# Predictions of a model fitted to DFT for possibly hypothetical materials

compound, space group, method, net magnetic moment μ [Bohr magnetons per atom]
Ga8In3Nb6Ti4Sc4, P1, ML-r²SCAN, 0.00
Pd2SrBaAs2, P-3m1, ML-r2SCAN+rVV10, 0.00